These calculated values have been blurred a little, so none is exact

1. m-hafnium oxide, Lu–S defect pair (Lu_Hf–S_O): approximate DFT-HSE06 (remark: a level of Lu_Hf–S_O may be missing) transition level below conduction band (+1/-1) 3.08 eV